{"compound": "Sc5Co4Mn", "space_group": "No. 123", "method": "ML-r²SCAN", "interband contribution to ε_2 at 0.75 eV": 28.5}
{"compound": "Ru3MoAl4", "space_group": "R-3m", "method": "ML-r²SCAN", "interband contribution to ε_2 at 0.75 eV": 34.3}
{"compound": "ScMnCuSi2", "space_group": "No. 119", "method": "ML-r²SCAN", "interband contribution to ε_2 at 0.75 eV": 36.9}
{"compound": "CuPdGa2", "space_group": "No. 123", "method": "ML-r²SCAN", "interband contribution to ε_2 at 0.75 eV": 29.4}
{"compound": "Zr3TiC4", "space_group": "No. 221", "method": "ML-r²SCAN", "interband contribution to ε_2 at 0.75 eV": 33.7}
{"compound": "PtV2Al20", "space_group": "No. 227", "method": "ML-r²SCAN", "interband contribution to ε_2 at 0.75 eV": 104}
{"compound": "VPd2Al5", "space_group": "No. 71", "method": "ML-r²SCAN", "interband contribution to ε_2 at 0.75 eV": 28.3}
{"compound": "Sr3Ni2Sn3", "space_group": "No. 8", "method": "ML-r²SCAN", "interband contribution to ε_2 at 0.75 eV": 31.7}
{"compound": "MnTa3Te8", "space_group": "Imma", "method": "ML-r2SCAN+rVV10", "interband contribution to ε_2 at 0.75 eV": 20.1}
{"compound": "DyRhLa3", "space_group": "No. 107", "method": "ML-r²SCAN", "interband contribution to ε_2 at 0.75 eV": 55}
{"compound": "La4MgAg", "space_group": "No. 123", "method": "ML-r²SCAN", "interband contribution to ε_2 at 0.75 eV": 42.9}
{"compound": "Y4PtAg3", "space_group": "Pmm2", "method": "ML-r²SCAN", "interband contribution to ε_2 at 0.75 eV": 55}
{"compound": "Gd2Cu2Cd", "space_group": "P4/mbm", "method": "ML-r²SCAN", "interband contribution to ε_2 at 0.75 eV": 49.2}
{"compound": "Zn4Rh2PdAg", "space_group": "No. 12", "method": "ML-r²SCAN", "interband contribution to ε_2 at 0.75 eV": 33.9}
{"compound": "V4BiInC2", "space_group": "No. 187", "method": "ML-r²SCAN", "interband contribution to ε_2 at 0.75 eV": 48.8}
{"compound": "Eu2Ir3ZnSi4", "space_group": "P-4m2", "method": "ML-r²SCAN", "interband contribution to ε_2 at 0.75 eV": 63}